monoclinic Rh2InAl (P2_1, No. 4)
functional: ML-DFT (r2SCAN)
intraband plasma frequency: 3.2 eV

a-(Al2O3)0.364(La2O3)0.318(Y2O3)0.187(WO3)0.131
functional: ML-DFT (r2SCAN)
remark: a learned potential made the glass
ε(0): 17